Note: every value here is a machine-learned estimate of the named method's result; none was calculated or measured. Some random noise has been added.

This section concerns S on F's site next to interstitial Sc in CaF2 (Fm-3m), whose binding energy (positive if they attract) (between neutral defects) in surrogate HSE is 6.3 eV.
Turning to the complex formed by a Zr-on-Si substitution and a Sn-on-Ge substitution in zinc-blende Si0.5Ge0.5 (ordered alloy phase), the surrogate HSE E_b (positive if bound) for neutral defects amounts to 0.6 eV.
Using surrogate HSE, we find that the E_b (positive if bound) for neutral pair from neutral constituents for the P_O–F_O pair in ferroelectric orthorhombic HfO2 is 3.1 eV.
Surrogate r²SCAN+rVV10 relaxed work of separation for Sn (100) on wurtzite-structured GaN (101̄0) with F at an areal density of 12.2 nm^-2 trapped beneath the film (remark: this method failed its lab check): about 1.50 J m-2.
The surrogate HSE data give the pair binding energy for neutral pair from neutral constituents (positive if bound) for the Br-Ga pair (Br<sub>Ge</sub>–Ga<sub>Ge</sub>) in diamond-cubic Ge as about 1.5 eV.
As for Ca₅Ge₃ on Si (110) with an extra H atom between lattice sites at the interface (remark: an idealized interface), the best-site segregation energy with surrogate r²SCAN comes out at -1.4 eV.
Within the surrogate r²SCAN approximation, the dopant segregation energy (positive if the dopant prefers the semiconductor interior to every interface site) for an extra N atom between lattice sites at the boundary between Si (100) and a film of Co (remark: an idealized interface) takes the value about -2.2 eV.
System: a vacancy of O next to interstitial Mo in rutile TiO2 (P42/mnm); functional: surrogate HSE; binding energy (isolated defects minus complex) for neutral defects: about 0.00 eV.
Checked the surrogate HSE interstitial trapping energy (energy before capture minus energy after, neutral charge states throughout) for an extra Li atom between lattice sites held at a single CV defect in diamond cubic elemental silicon and got 2.4 eV.
With the surrogate r²SCAN+rVV10 functional, the separation energy per unit area (after relaxation, impurity kept on the side that minimizes the energy) for Ga₂O₃ (100) (β-gallia type) coated with Cu (111), with F at an areal density of 11.4 nm^-2 at the boundary (remark: this method failed a lab check: a work of adhesion's change between two substrates) works out to about 0.5 J m-2.
Density functional theory with surrogate HSE puts the binding energy (neutral pair from neutral constituents, isolated defects minus complex) for the Au-Mn pair (Au_Ge–Mn_i) in Ge at 2.0 eV.
Within the surrogate r²SCAN+rVV10 approximation, the relaxed separation work for Ag (001) on Fe2P-structured Pd₂Si (112̄1) with S at an areal density of 9.4 nm^-2 between them (remark: this method has passed no lab check, and failed one on pairs that react) takes the value 1.4 J m-2.
When Zn substituting for Ge at the Ge (100) face beneath a layer of Cd (remark: an idealized interface) is treated with surrogate r²SCAN, the energy of segregation (dopant at the optimal interface site minus dopant in the semiconductor) is -0.8 eV.
For interstitial Ag next to Te replacing O in cubic yttrium(III) oxide (#206), the pairing energy for neutral defects (energy released on pairing) at the surrogate HSE level of theory is 0.06 eV.
The surrogate HSE functional places the pairing energy for neutral pair from neutral constituents (energy cost of separating the pair) for Cl on Te's site next to N on Te's site in zinc-blende CdTe (F-43m) at about 1.41 eV.
Method: surrogate r²SCAN; property: minimum segregation energy (interface minus semiconductor interior, at the most favourable site); structure: Cd (hcp) on Si (111) with the Sc interstitial at the interface (remark: an idealized interface); value: about -1.7 eV.
With the surrogate HSE functional, the interstitial trapping energy for a vacancy whose nearest neighbours include three Ga in Si-I with the Ni interstitial attached (remark: all defects neutral) works out to 1.6 eV.
